Q: What does ML-r²SCAN+rVV10 with HSE06 band edges give for the cubic BAs (110)/orthorhombic BaZnF4 (010) heterojunction?
A: The electron barrier from BaZnF4 into BAs is -0.48 eV.

Q: What does ML-r²SCAN+rVV10 with HSE06 band edges give for F-43m CdTe(110) on P4/nmm ThOS(001)?
A: The electron barrier from ThOS into CdTe is 0.66 eV.

Q: What does ML-r²SCAN+rVV10 with HSE06 band edges give for P-3m1 SrMg2N2(10-11) on Pnnm OsSb2(110)?
A: The electron barrier from OsSb2 into SrMg2N2 is 1.95 eV.

Task: estimate the ML-r²SCAN+rVV10 with HSE06 band edges result for the rock-salt LiF (100)/orthorhombic Li2PdO2 (011) heterojunction.
Answer: electron barrier from Li2PdO2 into LiF 4.14 eV